Machine-learned estimates follow: all values approximate what the named method would give, and none is a calculation or measurement. Some random noise has been added.

Q: What is the ML-predicted hybrid DFT (HSE06) complex binding energy for neutral pair from neutral constituents (> 0 is attractive) for a Te dopant on an O site paired with a Cl dopant on an O site in corundum (aluminium oxide)? A: 0.06 eV.
Modelling the Cu (001)-on-Ti-ended TiB₂ (0001) interface carrying carbon at 10.1 atoms per nm² (remark: this method has passed no lab check, and failed one on pairs that react) with ML-predicted r²SCAN+rVV10, one finds that the relaxed separation energy per unit area is 3.4 J/m².
Q: What is the ML-predicted hybrid DFT (HSE06) pair binding strength (energy by which the neutral pair lies below its separate neutral constituents) for the sodium adatom directly beside antimony substituting for W in 1L WSe₂? A: 2.5 eV.
Within the ML-predicted hybrid DFT (HSE06) approximation, the total binding energy for a vacant site bordered by three C and one Se in substitutional positions in diamond-cubic Ge (Fd-3m) (remark: all defects neutral) takes the value about 3.1 eV.
ML-predicted r²SCAN+rVV10 predicts the relaxed separation energy per unit area for the Pt (001)/KCl (110) junction incorporating 13.8 atoms of oxygen per square nanometre (remark: this method failed a lab check: a work of adhesion's change between two substrates) to be 0.52 J/m².
Turning to interstitial hafnium at the Si (110) face beneath a layer of Ti₃Pt₅ (remark: an idealized interface), the ML-predicted DFT (r2SCAN) segregation energy (best interface site versus semiconductor bulk, negative values favour pile-up) amounts to -3.0 eV.
For reference, the ML-predicted hybrid DFT (HSE06) complex binding energy (neutral defects, positive if bound) for a vacancy of Ti next to interstitial Cr in anatase TiO2 (I41/amd) is about 8.3 eV.
For a system consisting of an interstitial scandium atom located at the SiGe (001)/Ni₃Si boundary (remark: an idealized interface), the ML-predicted DFT (r2SCAN) interfacial dopant segregation energy is -2.8 eV.
For the interfacial segregation energy (energy at the preferred interface site, taking the semiconductor interior as zero) for the Zn_Si substitutional defect at the plane of contact between Sc₃Si₅ (AlB2 type with ordered vacancies) and Si (001) (remark: an idealized interface), the ML-predicted DFT (r2SCAN) value is about -2.3 eV.
In ML-predicted hybrid DFT (HSE06), the incremental interstitial binding energy associated with interstitial hafnium trapped by a dopant-vacancy complex of composition AsV in diamond cubic elemental silicon (Fd3̄m) (remark: all defects neutral) is 3.3 eV.
